# Estimates from a network trained on simulations

When the Ga-Cu-Ni compound Ga2Cu5Ni3 (P-31m) is calculated with ML-r2SCAN meta-GGA, the phonon free energy at 50 K is 32 meV/atom.
We ran ML-r2SCAN meta-GGA on the Mg-Nb-V-Zn compound Mg3Nb6V2Zn3 (Pc) and found that its phonon free energy at 50 K is 33 meV/atom.
We ran ML-r²SCAN+rVV10 on Ra2P7Cl (P21/m) and found that its phonon free energy at 50 K is 40 meV/atom.
When Gd2Si4CN6 (P21/c) is calculated with ML-r2SCAN meta-GGA, the phonon free energy at 50 K is 94 meV/atom.